1. Pm-3m YZn(110) on P42/ncm AuI(001): ML-r2SCAN+rVV10 (remark: this method failed a lab check) work of separation W_sep 1.2 J/m^2
2. monoclinic ordered Sr0.875Ca0.125Mg3Ge2 (C2/m, no. 12): ML-HSE06 estimated band gap Eg 0.2 eV